Estimates from a network trained on simulations for materials that may not exist

ML-r2SCAN with HSE06 band edges predicts that antisite Zn on the Y sublattice in O5Y2Zn2 (space group C2/m, No. 12) (under the most favorable growth conditions for the defect) (remark: further charges may be stable) has an E_form (E_F at midgap) of 0.59 eV.

an ML model of the study of a defect (r2SCAN, against HSE06's band edges) predicts that interstitial I in bismuth orthosilicate (Bi4Si3O12) (space group I-43d, No. 220) (remark: further charges may be stable) has a ΔE_f of the defect at midgap under optimal growth conditions for its formation of 3.54 eV.

ML-r2SCAN with HSE06 band edges gives a Pb self-interstitial in O12PbRb2W3 (space group R-3m, No. 166) (under the most favorable growth conditions for the defect) (remark: further charges may be stable) an E_form (E_F at midgap) of -0.13 eV.

ML-r2SCAN with HSE06 band edges predicts that interstitial H in hafnium oxide (HfO2) (space group C2/m, No. 12) (under the most favorable growth conditions for the defect) (remark: further charges may be stable) has an E_form (E_F at midgap) of 0.78 eV.